Estimates from a network trained on simulations for real and hypothetical materials (not first-principles results).

According to ML-r2SCAN, a neutral Va_O center in La₂O₇Sn₂ pyrochlore (μ_O at the O-rich limit) has an energy of formation of 4.83 eV.
According to ML-r2SCAN, a neutral Va_N center in Hf₃N₄Na in P6₃mc (μ_N at the N-rich limit) has an energy of formation of 3.95 eV.
According to ML-r2SCAN+rVV10, a neutral Va_As center in As₃Ni₂SbSn₂ in C2 (μ_As at the As-rich limit) has an energy of formation of 1.47 eV.
At the ML-r2SCAN level, a neutral Va_N center in K₂N₂Ti in Ibam (μ_N at the N-rich limit) shows an energy of formation of 3.73 eV.
According to ML-r2SCAN, a neutral Va_N center in Mg₃N₄Zr₂ in C2/m (μ_N at the N-rich limit) has an energy of formation of 3.79 eV.
According to ML-r2SCAN+rVV10, a neutral Va_Mn center in Ge₂MnSe₄ in Cm (μ_Mn at the Mn-rich limit) has an energy of formation of 1.99 eV.
According to ML-r2SCAN, a neutral Nb vacancy in Nb6W2Mo in C2/m (Nb-rich) has an energy of formation of 3.23 eV.
At the ML-r2SCAN level, a neutral Va_Ag center in Ag₄CdGa₄Hg₇Se₁₆ in P4mm (μ_Ag at the Ag-rich limit) shows an energy of formation of 0.74 eV.
At the ML-r2SCAN level, a neutral Va_Al center in 3C-AlN (μ_Al at the Al-rich limit) shows an energy of formation of 9.35 eV.
At the ML-r2SCAN level, a neutral O vacancy in Al4Ti3O12 in R-3 (O-rich) shows an energy of formation of 5.86 eV.
At the ML-r2SCAN level, a neutral Sn vacancy in UPdSn in P63/mmc (Sn-rich) shows an energy of formation of 2.37 eV.
According to ML-r2SCAN+U, a neutral Va_O center in Ca₄MnO₁₂W₃ in P1 (μ_O at the O-rich limit) has an energy of formation of 5.45 eV.
According to ML-r2SCAN, a neutral Va_Cd center in Cd₃GaNa in Cmcm (μ_Cd at the Cd-rich limit) has an energy of formation of 0.55 eV.
According to ML-r2SCAN+U, a neutral O vacancy in BiTi4O8 in P-1 (O-rich) has an energy of formation of 5.31 eV.
According to ML-r2SCAN+rVV10, a neutral Va_Se center in La₃SbSe₆ in P2₁ (μ_Se at the Se-rich limit) has an energy of formation of 2.02 eV.
According to ML-r2SCAN+rVV10, a neutral S vacancy in Li2ScSb3S6 in I4/mcm (S-rich) has an energy of formation of 1.71 eV.